Zr2Ga on InP(001) / ML-r2SCAN / areal energy density of the interface -0.8 J m⁻²
Pt2Si/6H-SiC(0001) Schottky contact / ML-r2SCAN / areal energy density of the interface 1.3 J m⁻²
HfW2/AlGaN2(10-10) Schottky contact / ML-r2SCAN / areal energy density of the interface 0.7 J m⁻²
Ru2Si on 6H-SiC(0001) / ML-r2SCAN / areal energy density of the interface 1.5 J m⁻²
PtSb on GaN(000-1) / ML-r2SCAN / areal energy density of the interface 1.5 J m⁻²
Cu2As/CdZnTe2(001) Schottky contact / ML-r2SCAN / areal energy density of the interface 0.5 J m⁻²
Cu2As on GaAs(001) / ML-r2SCAN / areal energy density of the interface 0.6 J m⁻²
RuSb/InAs(110) Schottky contact / ML-r2SCAN / areal energy density of the interface 0.6 J m⁻²
ScSe on CdS(0001) / ML-r2SCAN / areal energy density of the interface -1.3 J m⁻²
Nb3In/GaSb(001) Schottky contact / ML-r2SCAN / areal energy density of the interface 0.6 J m⁻²
ZrH on InGaAs2(001) / ML-r2SCAN / areal energy density of the interface -0.6 J m⁻²
FeCo2Si/AlGaN2(0001) Schottky contact / ML-r2SCAN / areal energy density of the interface 2.9 J m⁻²
AuCu3/AlGaSb2(110) Schottky contact / ML-r2SCAN / areal energy density of the interface 0.6 J m⁻²
HfNi2Ga/AlGaAs2(001) Schottky contact / ML-r2SCAN / areal energy density of the interface 0.7 J m⁻²
HfN on ZnS(001) / ML-r2SCAN / areal energy density of the interface 0.4 J m⁻²
ErPt2/Ga2AsSb(110) Schottky contact / ML-r2SCAN / areal energy density of the interface 0.4 J m⁻²
ScAl3/CdS(000-1) Schottky contact / ML-r2SCAN / areal energy density of the interface -0.6 J m⁻²
Rh2Si/3C-SiC(001) Schottky contact / ML-r2SCAN / areal energy density of the interface 1.4 J m⁻²
TaB on GaP(110) / ML-r2SCAN / areal energy density of the interface 1.7 J m⁻²
Zr6FeAl2/InAs(001) Schottky contact / ML-r2SCAN / areal energy density of the interface -0.6 J m⁻²
Sc2Sb/AlGaAs2(001) Schottky contact / ML-r2SCAN / areal energy density of the interface -0.5 J m⁻²
TaPd2/In2AsP(110) Schottky contact / ML-r2SCAN / areal energy density of the interface 0.5 J m⁻²
MgY/GaP(001) Schottky contact / ML-r2SCAN / areal energy density of the interface -1.8 J m⁻²
WB2 on β-Ga2O3(001) / ML-r2SCAN / areal energy density of the interface 1.9 J m⁻²
WP2 on diamond(110) / ML-r2SCAN / areal energy density of the interface 4.3 J m⁻²
HfNi2Si2/β-Ga2O3(-201) Schottky contact / ML-r2SCAN / areal energy density of the interface -1.2 J m⁻²
NiP3/3C-SiC(001) Schottky contact / ML-r2SCAN / areal energy density of the interface 1.4 J m⁻²
CuTe on Si(110) / ML-r2SCAN / areal energy density of the interface 0.6 J m⁻²
TaV2/Ga2AsP(110) Schottky contact / ML-r2SCAN / areal energy density of the interface 0.2 J m⁻²
RuGa/ZnSe(001) Schottky contact / ML-r2SCAN / areal energy density of the interface 0.9 J m⁻²
Ti3Rh5/AlSb(110) Schottky contact / ML-r2SCAN / areal energy density of the interface 0.4 J m⁻²
Lu3Si5 on InGaAs2(110) / ML-r2SCAN / areal energy density of the interface 0.0 J m⁻²